A fitted model's guesses for possibly hypothetical materials:

Calculations on the Hg0.125Cd0.875Se0.125Te0.875/Hg0.3125Mg0.6875Se0.3125Te0.6875 interface (substrate: CdTe(001)) with ML-HSE06 + spin-orbit coupling (remark: this method failed a lab check) yield an electron barrier from the first layer into the second of 0.23 eV.
Calculations on the InxAl1−xP (x = 0.1875)/In0.4375Al0.5Ga0.0625P interface (substrate: Ge(110)) with ML-HSE06 + spin-orbit coupling (remark: this method failed a lab check) yield an electron barrier from the first layer into the second of 0.15 eV.
With ML-HSE06 + spin-orbit coupling, we obtain for Zn0.875Mg0.125S0.0625Se0.9375/AlAs0.875P0.125 on GaAs(001) (remark: this method failed a lab check) an electron barrier from the first layer into the second of 0.08 eV.
Calculations on Al0.5Ga0.5As0.5625P0.4375/In0.0625Ga0.9375As on Al0.8125Ga0.1875As(001) with ML-HSE06 + spin-orbit coupling (remark: this method failed a lab check) yield an electron barrier from the first layer into the second of -0.24 eV.